Machine-learning estimates, not calculations

P4/mmm NbIr(100) on Cmc21 Sr2Nb2O7(010) by surrogate r2SCAN+rVV10 (remark: this method failed a lab check: work of separation) => W_sep 2.74 J m-2
TbHg(110) [Pm-3m] on top of Si(100) [Fd-3m] by surrogate r2SCAN+rVV10 (remark: this method failed a lab check: work of separation) => W_sep 2.25 J m-2